compound, theory, remark, result
interface of In0.125Al0.3125Ga0.5625N with Al0.875In0.125N on ZnO(0001), ML-HSE06 + SOC, this method failed a lab check, conduction band offset Ec(In0.125Al0.875N) − Ec(In0.125Al0.3125Ga0.5625N) 0.66 eV
interface of Cd0.625Zn0.375S with Mg0.25Zn0.75Se on Ge(110), ML-HSE06 + SOC, this method failed a lab check, conduction band offset Ec(Zn0.75Mg0.25Se) − Ec(Zn0.375Cd0.625S) 0.56 eV